Estimates, from a fitted model

For each compound: ML-estimated band gap energy [electronvolts]; ML-estimated formation enthalpy per atom [eV per atom]; ML-estimated bulk modulus [GPa]; ML-estimated temperature of fusion [kelvin]
Rb2ZrTe2.4Se0.6 | 1.18 -1.27 18 1200
K3NdAs2O8 (space group P21/m) | 5.22 -2.33 51 1400
YNaOS | 4.63 -2.69 67 1800
Ti0.98Ge0.02O2 | 3.22 -3.24 210 2000
Sr2Zr7O16 | 5.32 -3.75 170 2500
Li11La12Co3O28 | 2.59 -2.93 110 1700
Cs2Ag0.96Na0.04BiBr6 | 2.13 -1.27 24 830
H4Pb3C4Cl4O4 | 4.11 -0.83 27 640